Estimates, from a fitted model

Li₂Tb₂Si₂N₂O₅ displays an ML-estimated refractive index n of 1.9. Li₂Mg₂Cr₃O₁₂ is characterized by an ML-estimated refractive index of 1.90.